Machine-learning estimates, not calculations

* CoSi2 (110) (fluorite structure) with a Cu (111) overlayer: surrogate r2SCAN+rVV10 (remark: this method has passed no lab check, and failed one on pairs that react) work of separation 3.2 J m⁻²